Estimates, from a fitted model

For each compound: ML-estimated band gap [eV]; ML-estimated Debye temperature θ_D [K]; ML-estimated enthalpy of formation from the elements [eV/atom]
Cs₃Bi₁.₉Sb₀.₁Br₉, 2.58, 122, -1.36
Se₀.₀₁Te₀.₉₉, 0.35, 152, -0.02
BaZr₀.₄Ti₀.₆O₃, 3.21, 498, -3.54
Sc₂ZnIrO₆, 1.11, 439, -2.54
Yb2MnCr2O7, 2.28, 457, -2.90
Ti₀.₉₅V₀.₀₅O₂, 3.11, 709, -3.24
Na₃NbS₄, 2.97, 244, -1.27
AsTl2AgS4, 1.88, 161, -0.23
La₀.₈₃Y₀.₁₇H₃, 2.06, 412, -0.61
cubic bismuth pyrostannate (Bi₂Sn₂O₇) (Fm-3m, no. 225), 2.70, 403, -1.64
In₀.₅₁Ga₀.₄₉As, 0.76, 277, -0.33
GaAs₀.₄P₀.₆O₄, 6.02, 374, -2.21
NaAgBi₂S₄, 0.92, 203, -0.50
Ge₄TeS₂.₄O₀.₆, 1.09, 209, -0.37
YbYO₃, 4.48, 439, -3.87
hexagonal CsCaSiClO₃ (P-6m2, no. 187), 6.87, 344, -2.99